Estimates from a network trained on simulations for possibly hypothetical materials (not first-principles results).

ML-r²SCAN, quasi-harmonic to first order run on rhombohedral Fe6Ga (R-3m, no. 166) finished: r²SCAN orientation-averaged coefficient of linear thermal expansion at 300 K = 12.2 ppm/K
ML-r²SCAN run on tetragonal La3Mg4Ag3Sn2Pt3 (P4/nmm, no. 129) finished: E_form = -0.72 eV atom⁻¹
ML-r²SCAN+U+rVV10 and PBEsol+U run on Tl2MnGeSe4 (I-42m) finished: static k value = 25.8
ML-r²SCAN+rVV10 run on orthorhombic RbZr12Si12Te8Se4Br (Cmmm, no. 65) finished: E_form = -1.07 eV atom⁻¹